Machine-learning estimates, not calculations

estimated r²SCAN+rVV10 gives cubic V₃Sn(110)/orthorhombic Pb₃O₄(100) (remark: this method failed a lab check: work of separation) a W_sep of 4.67 J/m².
estimated r²SCAN+rVV10 gives cubic ZrO₂(111)/trigonal BaMg₂Sb₂(0001) a W_sep of 0.81 J/m².
estimated r²SCAN+rVV10 predicts that tetragonal MnAl(201)/cubic Al(111) has a W_sep of 2.85 J/m².
estimated r²SCAN+rVV10 predicts that P63/mmc Hf(0001) on C2/m Nb6C5(021) has a W_sep of 4.73 J/m².
estimated r²SCAN+rVV10 gives hexagonal YSi₂(11-20)/hexagonal HfB₂(0001) a W_sep of 3.47 J/m².
estimated r²SCAN+rVV10 gives cubic Co₂MnSn(100)/hexagonal Cr₂AlC(10-10) a W_sep of 3.36 J/m².
estimated r²SCAN+rVV10 predicts that P-3m1 HfTe2(0001) on I4/mcm Nb5Si3(110) has a W_sep of 1.65 J/m².
estimated r²SCAN+rVV10 gives monoclinic NdPO₄(001)/trigonal HfS₂(0001) a W_sep of 0.31 J/m².
estimated r²SCAN+rVV10 gives rhombohedral BaTiF₆(10-10)/tetragonal CaGeN₂(110) a W_sep of 1.05 J/m².
estimated r²SCAN+rVV10 predicts that P63/mmc Ti2AlC(0001) on R3c BiAlO3(11-20) (remark: this method failed a lab check: work of separation) has a W_sep of 4.38 J/m².
estimated r²SCAN+rVV10 predicts that cubic VIr₃(111)/tetragonal BaTe₃(100) (remark: this method failed a lab check: work of separation) has a W_sep of 2.05 J/m².
estimated r²SCAN+rVV10 predicts that hexagonal Pt₂B(10-10)/tetragonal In(101) has a W_sep of 2.25 J/m².